Estimates, from a fitted model

# ML-estimated elastic constant C44 [gigapascals]; ML-estimated bulk modulus B [GPa]; ML-estimated thermal expansion coefficient [×10⁻⁶ K⁻¹]; ML-estimated Debye temperature [kelvins]; ML-estimated formation enthalpy per atom [eV per atom]
RbBr0.8Cl0.2 = 4.4, 14.7, 38.8, 141, -2.07
TiMnGe = 90, 130, 13.3, 448, -0.56
MgPt = 73, 134, 13.9, 297, -0.80
Pm-3m TePt3 = 30, 144, 9.6, 168, -0.11
Nb₀.₇₆Mo₀.₂₄ = 31, 191, 7.1, 300, -0.08
Pr₂Ti₂O₇ = 75, 169, 10.6, 500, -3.62